Estimates for ideal, clean interfaces

Calculations on Sr2NI(10-14) on TiNiSn(110) with estimated r²SCAN+rVV10 yield an ideal work of separation (W_sep) of 1.35 J/m2.
Calculations on Cs(110) on hexagonal CdS(10-10) with estimated r²SCAN+rVV10 (remark: this method failed a lab check: work of separation) yield an ideal work of separation (W_sep) of 0.63 J/m2.